The ML-estimated bandgap of CuGe2Se5 is usually quoted as 0.63 electron-volts.